Output of a DFT surrogate for materials that may not exist.

BiWCrO$_{6}$ in C2
functional: ML-r²SCAN+rVV10
formation energy from the elements: -2.10 eV atom⁻¹

Sc$_{3}$Se(011) in Pnma
functional: ML-DFT (r2SCAN)
vacuum work function: 3.21 eV

Zn2GeThN4 in I-4, Zn migration by the interstitial mechanism, charge: 2, path: the easiest
functional: ML-HSE06 on a learned potential's paths
diffusion energy barrier: 0.48 eV

Na$_{3}$VOS$_{3}$ in Pnma
functional: ML-DFT (r2SCAN)
electron band mass: 6.6 m_e